Read every value below as a machine-learned estimate of what the stated method would give, not as a calculation or measurement. Some random noise has been added.

Going by ML-hybrid DFT (HSE06), the binding energy of the added interstitial for the S_i defect added to a vacant site bordered by four P in substitutional positions in Si (remark: all defects neutral) should be 1.3 eV.
Based on ML-hybrid DFT (HSE06), the binding energy of the complex (energy cost of separating the pair) for neutral defects for the Ca_Ga–Nb_i center in Ga1 In1 O4 Zn1 (No. 10, compositionally ordered alloy) is estimated at about 3.61 eV.
As for the zinc-on-Si substitution at the interface of NiSi2 on SiGe (100) (remark: an idealized interface), the dopant segregation energy (best interface site relative to the semiconductor interior, negative if the interface is preferred) with ML-DFT (r2SCAN) comes out at about -0.5 eV.
As for a layer of Rh (111) on a substrate of baddeleyite-type ZrO2 (-111) with sulfur at a coverage of 0.60 ML sandwiched between them (remark: this method failed a lab check: a work of adhesion's change between two substrates), the work of separation (relaxed, with the impurity staying on whichever surface gives the lower energy) with ML-r2SCAN+rVV10 comes out at 0.24 J/m².
We consider Ru (0001) on PbO (001) with 2.1 atoms of chlorine per square nanometre trapped beneath the film (remark: not checked against measurements), for which the ML-DFT (r2SCAN) work of separation is 0.2 J/m².
For the In (101)/Al-ended V2AlC (0001) boundary decorated with 1.1e15 carbon atoms per square centimetre (remark: this method has passed no lab check, and failed one on pairs that react), the ML-r2SCAN+rVV10 relaxed work of separation (impurity left on the energetically preferred surface) is 0.6 J/m².
Q: What is the ML-hybrid DFT (HSE06) trapping energy (energy released when the neutral cluster binds one more neutral interstitial) for the copper interstitial attached to a complex of one vacancy and three S on adjoining lattice sites in α-germanium? A: about 2.24 eV.
When Y (0001) on Ta2C (01-11) with hydrogen at 1.50 monolayer coverage trapped beneath the film (remark: this method has passed no lab check, and failed one on pairs that react) is treated with ML-r2SCAN+rVV10, the relaxed interfacial work of separation is 2.5 J/m².
ML-hybrid DFT (HSE06) | Ag on a lattice site next to Mo on a lattice site in Si | association energy (neutral defects, > 0 is attractive) | 0.2 eV
We consider the ($\mathrm{Na_{i}}$ + $\mathrm{Ta_{i}}$) complex in 2H-tungsten(IV) selenide (P6$_{3}$/mmc), for which the ML-hybrid DFT (HSE06) E$_{bind}$ (neutral defects, energy released on pairing) is 0.7 eV.
For the relaxed work of separation (cost per unit area of detaching the film, with the impurity on the more favourable face) of the Ta (110)-on-TiO2-ended SrTiO3 (001) interface carrying an amount of oxygen equivalent to 0.90 ML (remark: this method failed a lab check: a work of adhesion's change between two substrates), ML-r2SCAN+rVV10 yields 1.1 J/m².
The ML-hybrid DFT (HSE06) number for the binding energy (positive if they attract) (between neutral defects) of Cl on Ge's site next to Ni on Ge's site in diamond-cubic Ge (Fd-3m) is 1.1 eV.
This section concerns substitutional As on the Sb site next to a Pt interstitial in GaSb, whose binding energy (positive if they attract) (between neutral defects) in ML-hybrid DFT (HSE06) is 0.1 eV.
Note on one zinc atom in an interstitial position at the interface between TiCr2 and Si (111) (remark: an idealized interface): segregation energy per atom (most stable interface position minus a position inside the semiconductor) with ML-DFT (r2SCAN) is -1.72 eV.
In the case of the Cr (110)/Na2O (111) interface after the addition of oxygen at 1.9 atoms per nm² (remark: this method failed a lab check: a work of adhesion's change between two substrates), the work of separation (relaxed separated slabs minus the joined interface, per unit area, with the impurity on its preferred side) from ML-r2SCAN+rVV10 is about 0.5 J/m².
Density functional theory with ML-DFT (r2SCAN) puts the bulk-to-interface segregation energy for the Nb_i defect where NbGe2 meets Si (100) (remark: an idealized interface) at -1.9 eV.
The ML-hybrid DFT (HSE06) value of the binding energy of the complex (positive = bound) for neutral defects for an aluminum–phosphorus defect pair (AlZn–PSe) in zinc selenide (ZnSe) is about 3.2 eV.
Next is a tungsten interstitial defect neighboring scandium incorporated on the gallium sublattice in CuAu-I ordered In₀.₅Ga₀.₅As (an ordered alloy), where ML-hybrid DFT (HSE06) puts the association energy for neutral defects (positive = bound) at 0.90 eV.
